Machine-learning estimates for possibly hypothetical materials (not simulated directly):

Within ML-r2SCAN+rVV10 with HSE06 band edges, PdCoO2(01-15)/Sr3SiO5(101) (remark: this method failed a lab check) is found to have an electron injection barrier of 3.24 eV. Ti2C(100)/MgS(100) was studied in ML-r2SCAN+rVV10 with HSE06 band edges (remark: this method failed a lab check), where its electron injection barrier equals 0.97 eV. Cu(111)/InI(010) was studied in ML-r2SCAN+rVV10 with HSE06 band edges (remark: this method failed a lab check), where its electron injection barrier equals 0.58 eV. FeCo(110)/Sr2PdO3(001) was studied in ML-r2SCAN+rVV10 with HSE06 band edges (remark: this method failed a lab check), where its electron injection barrier equals 0.65 eV. Au(111)/SrHg2As2(10-11) [P-3m1] was studied in ML-r2SCAN+rVV10 with HSE06 band edges (remark: this method failed a lab check), where its electron injection barrier equals -0.13 eV. TiAl(110)/Th3N4(0001) was studied in ML-r2SCAN+rVV10 with HSE06 band edges (remark: this method failed a lab check), where its electron injection barrier equals 0.53 eV. LaCd(110)/PbZrO3(100) was studied in ML-r2SCAN+rVV10 with HSE06 band edges (remark: this method failed a lab check), where its electron injection barrier equals 0.99 eV. Within ML-r2SCAN+rVV10 with HSE06 band edges, Cmcm YGe(010) on Pnma LaAsTe(001) (remark: this method failed a lab check) is found to have an electron injection barrier of -0.06 eV. Within ML-r2SCAN+rVV10 with HSE06 band edges, Mo2C(010)/AlWO4(20-1) (remark: this method failed a lab check) is found to have an electron injection barrier of 0.38 eV. Within ML-r2SCAN+rVV10 with HSE06 band edges, V3Sn(100)/WSe2(0001) (remark: this method failed a lab check) is found to have an electron injection barrier of 0.59 eV. Within ML-r2SCAN+rVV10 with HSE06 band edges, Al(111)/Cu2MgSiS4(010) (remark: this method failed a lab check) is found to have an electron injection barrier of 1.43 eV. Within ML-r2SCAN+rVV10 with HSE06 band edges, Pa-3 PdAs2(110) on Fm-3m CdO(100) (remark: this method failed a lab check) is found to have an electron injection barrier of -0.82 eV. Within ML-r2SCAN+rVV10 with HSE06 band edges, BaNbO3(100)/MgO(100), coincidence cell 2 (remark: this method failed a lab check) is found to have an electron injection barrier of 2.79 eV. Within ML-r2SCAN+rVV10 with HSE06 band edges, Im-3m W(110) on P63mc GaN(0001)A (remark: this method failed a lab check) is found to have an electron injection barrier of 1.26 eV. Fm-3m CoSi2(110) on P2/c InTaO4(110) was studied in ML-r2SCAN+rVV10 with HSE06 band edges (remark: this method failed a lab check), where its electron injection barrier equals 1.57 eV. P63/mmc Ti(10-10) on P63/mmc YCuO2(10-10) was studied in ML-r2SCAN+rVV10 with HSE06 band edges (remark: this method failed a lab check), where its electron injection barrier equals 1.58 eV. Within ML-r2SCAN+rVV10 with HSE06 band edges, I4/mmm MoSi2(001) on I-42d ZnSnP2(100) (remark: this method failed a lab check) is found to have an electron injection barrier of 1.04 eV. Within ML-r2SCAN+rVV10 with HSE06 band edges, Sr(0001)/LaLuO3(001) (remark: this method failed a lab check) is found to have an electron injection barrier of 2.13 eV. Within ML-r2SCAN+rVV10 with HSE06 band edges, Sn(100)/cubic C(110) (remark: this method failed a lab check) is found to have an electron injection barrier of 4.23 eV. PtCoO2(0001)/HfSiO4(100) was studied in ML-r2SCAN+rVV10 with HSE06 band edges (remark: this method failed a lab check), where its electron injection barrier equals 3.38 eV. ZrNi3(0001)/Li2O(111) was studied in ML-r2SCAN+rVV10 with HSE06 band edges (remark: this method failed a lab check), where its electron injection barrier equals 3.80 eV. Within ML-r2SCAN+rVV10 with HSE06 band edges, IrGe(011)/KNdTe2(10-14) (remark: this method failed a lab check; 4f levels left out) is found to have an electron injection barrier of 0.78 eV. Cmcm TaB(010) on I-42m NiSi3P4(100), fit 2 was studied in ML-r2SCAN+rVV10 with HSE06 band edges (remark: this method failed a lab check), where its electron injection barrier equals 0.55 eV. P-6m2 WC(10-10) on Pnma Sr3SiO(100) was studied in ML-r2SCAN+rVV10 with HSE06 band edges (remark: this method failed a lab check), where its electron injection barrier equals 0.75 eV. PdGa(100)/La2Si2O7(001) was studied in ML-r2SCAN+rVV10 with HSE06 band edges (remark: this method failed a lab check), where its electron injection barrier equals 3.14 eV. Within ML-r2SCAN+rVV10 with HSE06 band edges, bcc W(110)/ZnSe(110) (remark: this method failed a lab check) is found to have an electron injection barrier of 0.21 eV. Ir(111)/Sr3SiO5(110) was studied in ML-r2SCAN+rVV10 with HSE06 band edges (remark: this method failed a lab check), where its electron injection barrier equals 3.82 eV. Within ML-r2SCAN+rVV10 with HSE06 band edges, Re(10-10)/RbLaS2(10-14) (remark: this method failed a lab check) is found to have an electron injection barrier of 0.72 eV. Within ML-r2SCAN+rVV10 with HSE06 band edges, Yb(110)/Bi4O7(010) (remark: this method failed a lab check) is found to have an electron injection barrier of 0.18 eV. Within ML-r2SCAN+rVV10 with HSE06 band edges, V2AlC(0001)/Ba3W2O9(11-23) (remark: this method failed a lab check) is found to have an electron injection barrier of 0.65 eV. Within ML-r2SCAN+rVV10 with HSE06 band edges, MgAu(110)/TaON(100) (remark: this method failed a lab check) is found to have an electron injection barrier of 0.37 eV. Within ML-r2SCAN+rVV10 with HSE06 band edges, P-3m1 TiSe2(0001) on Pnnm RuSb2(101) (remark: this method failed a lab check) is found to have an electron injection barrier of 0.33 eV.